The following values are all machine-learning estimates of the named functional's results, rather than calculations or measurements. Some random noise has been added.

The short answer is that the surrogate r2SCAN segregation energy for one Sb atom in place of a host Si atom at the interface between GdSi and SiGe(001) (remark: an idealized interface) is about -2.50 eV.
The surrogate r2SCAN functional places the segregation energy (best interface site versus semiconductor bulk, negative values favour pile-up) for O at an interstitial site at the interface between NbAl3 (D022) and Si(001) (remark: an idealized interface) at about -0.3 eV.
Result for the HfO2/Ge(001) heterointerface hosting the B interstitial (remark: an idealized interface; a learned potential made the glass), surrogate r2SCAN level, interface segregation energy (lowest-energy interface site minus semiconductor bulk site): about -6.3 eV.
The entry for the TiGa3/Si(001) heterointerface hosting substitutional P (remark: an idealized interface) records the surrogate r2SCAN solute segregation energy (energy with the dopant at its preferred interface site less that with it in the semiconductor) as about -0.47 eV.
Based on surrogate r2SCAN, the segregation energy for Zn occupying one Si site at the interface that Si(001) forms with TiPt3 (remark: an idealized interface) is estimated at -1.5 eV.
Within surrogate r2SCAN, the dopant segregation energy (best interface site relative to the semiconductor interior, negative if the interface is preferred) for B occupying one Si site at the buried interface of HfO2-covered Si3Ge(001) (remark: an idealized interface; a learned potential made the glass) comes to about -0.9 eV.
The short answer is that the surrogate r2SCAN interface segregation energy (referenced to the dopant inside the semiconductor, negative if the best interface site attracts it) for an interstitial Cu atom at the Si(110) face beneath a layer of Ir (fcc) (remark: an idealized interface) is about -0.87 eV.
The table lists the surrogate r2SCAN bulk-to-interface transfer energy (dopant energy at the best interface site minus that in the semiconductor) for Pb on Ge(001) with an extra B atom between lattice sites at the interface (remark: an idealized interface) as -2.6 eV.
